Within ML-r²SCAN+rVV10, triclinic GeOCl2 (space group P-1, triclinic) is found to have a valence-band hole effective mass of 8.4 m₀.
monoclinic Zr2Sn3As3O13F13 (space group P21/c, monoclinic) was studied in ML-r²SCAN+rVV10, where its valence-band hole effective mass equals 12.3 m₀.
orthorhombic ZrHTeCl (space group Pmm2, orthorhombic) was studied in ML-r²SCAN+rVV10, where its valence-band hole effective mass equals 0.50 m₀.
rhombohedral ThFeCr2O6 (space group R3, rhombohedral) was studied in ML-r²SCAN+U, where its valence-band hole effective mass equals 11.3 m₀.